Surrogate-model predictions (not first-principles results)

| Crystal | Symmetry | Method | Remark | Predicted hydrostatic deformation potential of the lowest direct gap (dE/d ln V) [eV] |
|---|---|---|---|---|
| TbAlSe2 | Pm | ML-r2SCAN | 4f levels left out | 0.92 |